Q: What does ML-HSE06 on a learned potential's paths give for Cs migration by the vacancy mechanism in Cs2RbVS4 [Fddd] (charge: 1, path: the easiest)?
A: The migration energy is 0.43 eV.

Q: What does ML-DFT-HSE06 give for CsCdSb [P4/nmm]?
A: The estimated energy band gap is 0.30 eV.